# Machine-learning estimates for possibly hypothetical materials (not calculations)

According to ML-r²SCAN, ScTa4Cr2Si2 (I422) has a density of 10.8 g/cm³. According to ML-r²SCAN, tetragonal Zn₄IrNi₅ (P4/mmm) has a spin polarisation at Fermi level of -20 %. At the ML-r2SCAN+rVV10 level, monoclinic CrTe (chromium monotelluride) (P2₁/m) shows a wavelength (dip in reflectance) of 573 nm. According to ML-r²SCAN, rhombohedral Ru₂ScZr₂Y (R3̄m) has a sunlight absorbed by an opaque piece of 45.8 %.